Estimated by a model fitted to DFT

{"compound": "Pnma MoGe2(001) on P63mc ZnO(10-10)", "method": "ML-predicted r²SCAN+rVV10", "remark": "this method failed a lab check: work of separation", "W_sep [J/m^2]": 1.6}
{"compound": "orthorhombic TlF3(010) with a D019 Ti3Al(10-10) overlayer", "method": "ML-predicted r²SCAN+rVV10", "remark": "this method failed a lab check: work of separation", "W_sep [J/m^2]": 7.6}
{"compound": "tetragonal Bi2O2Te(103) with a tetragonal Dy2O2Te(103) overlayer", "method": "ML-predicted r²SCAN+rVV10", "W_sep [J/m^2]": 1.3}
{"compound": "cubic NaCl(110) with an orthorhombic P(010) overlayer", "method": "ML-predicted r²SCAN+rVV10", "W_sep [J/m^2]": 0.3}
{"compound": "L12 NbRh3(110) with a γ-Ni(100) overlayer", "method": "ML-predicted r²SCAN+rVV10", "W_sep [J/m^2]": 4.2}
{"compound": "cubic GaP(100) with an orthorhombic IrSi(011) overlayer", "method": "ML-predicted r²SCAN+rVV10", "remark": "this method failed a lab check: work of separation", "W_sep [J/m^2]": 2}
{"compound": "trigonal BaMg2Bi2(0001) with a fcc Cu(100) overlayer", "method": "ML-predicted r²SCAN+rVV10", "remark": "this method failed a lab check: work of separation", "W_sep [J/m^2]": 1.6}
{"compound": "tetragonal WSi2(001) with a hexagonal V2AlC(10-10) overlayer", "method": "ML-predicted r²SCAN+rVV10", "W_sep [J/m^2]": 2.5}
{"compound": "Fm-3m ZrB12(111) on Pm-3m TiRe(100)", "method": "ML-predicted r²SCAN+rVV10", "W_sep [J/m^2]": 6.2}
{"compound": "tetragonal Ba2ZrO4(001) with an orthorhombic AuSn4(010) overlayer", "method": "ML-predicted r²SCAN+rVV10", "remark": "this method failed a lab check: work of separation", "W_sep [J/m^2]": 0.6}
{"compound": "CsCl-type ErMg(111) with a hexagonal WC(10-10) overlayer", "method": "ML-predicted r²SCAN+rVV10", "W_sep [J/m^2]": 3.6}
{"compound": "tetragonal InBi(001) with a tetragonal TiAl3(101) overlayer", "method": "ML-predicted r²SCAN+rVV10", "W_sep [J/m^2]": 1.6}